# Neural-network predictions (not first-principles results)

| Compound | Space group | Functional | Result |
|---|---|---|---|
| SrMnGeO5 | C2/c | ML-HSE06 | ε_∞ 4.59 |
| C3H4HgIN3S | #14 | ML-r2SCAN+rVV10 | valence-band hole effective mass 2.97 m_0 |